{"compound": "C₆H₉ClCuBr₂O₄", "space_group": "P1̄", "method": "ML-r2SCAN+rVV10", "shear modulus [GPa]": 7}
{"compound": "LaAl4Co2B6", "space_group": "P4/mmm", "method": "ML-DFT (r2SCAN)", "shear modulus [GPa]": 122}
{"compound": "Y₃Ir₂AuSc₃", "space_group": "R3m", "method": "ML-DFT (r2SCAN)", "shear modulus [GPa]": 21}
{"compound": "Sm₃NiAlS₇", "space_group": "P6₃", "method": "ML-r2SCAN+rVV10", "shear modulus [GPa]": 37}
{"compound": "Sr₃ZnSi₂", "space_group": "Pnma", "method": "ML-r2SCAN+rVV10", "shear modulus [GPa]": 24}
{"compound": "KBa₂O(PO₄)", "space_group": "I4/mcm", "method": "ML-DFT (r2SCAN)", "shear modulus [GPa]": 33}
{"compound": "SrCaTe₂", "space_group": "Pmmn", "method": "ML-r2SCAN+rVV10", "shear modulus [GPa]": 25}
{"compound": "HfInBi2", "space_group": "R-3m", "method": "ML-r2SCAN+rVV10", "shear modulus [GPa]": 25}
{"compound": "Fr₂SiP₂", "space_group": "Ibam", "method": "ML-r2SCAN+rVV10", "shear modulus [GPa]": 9}
{"compound": "Sr₂ZrGeO₆", "space_group": "R3̄", "method": "ML-DFT (r2SCAN)", "shear modulus [GPa]": 92}
{"compound": "Hf₅ZnCoN₂", "space_group": "Pm", "method": "ML-DFT (r2SCAN)", "shear modulus [GPa]": 96}
{"compound": "Dy3NbCo7CuRe5", "space_group": "P4/mmm", "method": "ML-DFT (r2SCAN)", "shear modulus [GPa]": 72}